Surrogate-model predictions

According to estimated r2SCAN+rVV10, Cr5B3(001) [I4/mcm]/NbP(001) [I4_1md] has a work of separation of 5.18 J/m². According to estimated r2SCAN+rVV10, Fm-3m Pd(111) on I4/mcm Mo5Si3(110) has a work of separation of 4.72 J/m². According to estimated r2SCAN+rVV10, Al(001) on MoO2(100) (tugarinovite structure) (remark: this method has passed no lab check, and failed one on pairs that react) has a work of separation of 2.2 J/m². According to estimated r2SCAN+rVV10, P-6m2 MoP(10-10) on P-3m1 Sm2O2S(0001) (remark: this method failed a lab check: work of separation) has a work of separation of 0.97 J/m². According to estimated r2SCAN+rVV10, V3Sb(110) [Pm-3n]/Ba2Nb5O9(001) [P4/mmm] has a work of separation of 3.08 J/m². According to estimated r2SCAN+rVV10, Ag3Sn(021) [Pmmn]/Ni(100) [Fm-3m] has a work of separation of 3.12 J/m². At the estimated r2SCAN+rVV10 level, P-6m2 WC(10-10) on 6H SiC(10-10) (remark: this method failed a lab check: work of separation) shows a work of separation of 3.22 J/m². At the estimated r2SCAN+rVV10 level, Fm-3m Rb2PtCl6(111) on P63/mmc Sc2O2S(0001) shows a work of separation of 0.42 J/m². At the estimated r2SCAN+rVV10 level, InP(110) [F-43m]/Rb2Te(110) [Fm-3m] shows a work of separation of 0.52 J/m². At the estimated r2SCAN+rVV10 level, Ta3B2(111) [P4/mbm]/MgGeAs2(110) [I-42d] (remark: this method failed a lab check: work of separation) shows a work of separation of 2.74 J/m². According to estimated r2SCAN+rVV10, Re(0001) [P6_3/mmc]/Ni2Si(100) [Pnma] has a work of separation of 4.39 J/m². According to estimated r2SCAN+rVV10, Im-3m V(111) on R-3 MgPSe3(0001) (remark: this method failed a lab check: work of separation) has a work of separation of 3.63 J/m².